Machine-learning estimates, not calculations

crystal & method & remark & work of separation [J/m²] \\
\hline
tetragonal Zr2Ni(211) grown on tetragonal Zr3Te(110) & estimated r2SCAN+rVV10 & - & 3.64 \\
cubic ScSe(100) grown on cubic PbTiO3(110) & estimated r2SCAN+rVV10 & this method failed a lab check: work of separation & 1.77 \\
tetragonal NbAs(001) grown on monoclinic InTaO4(11-1) & estimated r2SCAN+rVV10 & this method failed a lab check: work of separation & 2.82 \\
Fm-3m HgF2(111) on Pnma BaCO3(100) & estimated r2SCAN+rVV10 & - & 0.83 \\
tetragonal CoSn2(101) grown on orthorhombic AgCuS(100) & estimated r2SCAN+rVV10 & this method failed a lab check: work of separation & 1 \\
P63/mmc Tm(0001) on P-3m1 Ge2Sb2Te5(0001) & estimated r2SCAN+rVV10 & this method failed a lab check: work of separation & 2.06 \\
cubic In2O3(110) grown on monoclinic HfS3(001) & estimated r2SCAN+rVV10 & - & 0.48 \\
tetragonal V3B2(100) grown on monoclinic Ga2O3(100) & estimated r2SCAN+rVV10 & this method failed a lab check: work of separation & 2.74 \\
P4132 Ta3Al2C(100) on P21/c LaVO4(001) & estimated r2SCAN+rVV10 & this method failed a lab check: work of separation & 2.17 \\
NaCl-type TbTe(100) grown on tetragonal PbF4(001) & estimated r2SCAN+rVV10 & this method failed a lab check: work of separation & 5.09 \\
hexagonal Cd(0001) grown on hexagonal Ta5N6(0001) & estimated r2SCAN+rVV10 & - & 1.88 \\
cubic BAs(110) grown on monoclinic Sc2Si2O7(010) & estimated r2SCAN+rVV10 & - & 0.45 \\
tetragonal CuAu(101) grown on tetragonal Nb5Ge3(211) & estimated r2SCAN+rVV10 & - & 2.99 \\
orthorhombic ScGe(001) grown on HfO2(001) (Pbca) & estimated r2SCAN+rVV10 & this method failed a lab check: work of separation & 1.91 \\
orthorhombic Ge2ON2(100) grown on cubic ZnGa2O4(111) & estimated r2SCAN+rVV10 & - & 1.46 \\
orthorhombic Ag3Sn(001) grown on α2-Ti3Al(0001) & estimated r2SCAN+rVV10 & - & 2.88 \\
Mo(110) on a Ta-terminated TaN(10−12) (tungsten carbide type) substrate & estimated r2SCAN+rVV10 & this method has passed no lab check, and failed one on pairs that react & 4.6 \\
Cmcm NbB(010) on Pm-3m TbMg(110) & estimated r2SCAN+rVV10 & - & 3 \\
tetragonal Ti5Si4(001) grown on cubic LaSb(100) & estimated r2SCAN+rVV10 & - & 1.82 \\
tetragonal BaWO4(112) grown on cubic LaAlO3(100) & estimated r2SCAN+rVV10 & - & 1.3 \\
rhombohedral Pt3Te4(0001) grown on tetragonal AgAlSe2(101) & estimated r2SCAN+rVV10 & this method failed a lab check: work of separation & 0.37 \\
Fm-3m Au(111) on F-43m GaSb(110) & estimated r2SCAN+rVV10 & this method failed a lab check: work of separation & 1.25 \\
C15 LuIr2(110) grown on CsCl-type NdZn(110) & estimated r2SCAN+rVV10 & - & 3.7 \\
tetragonal Y2BiO2(103) grown on α-Pt2Si(100) & estimated r2SCAN+rVV10 & - & 1.79 \\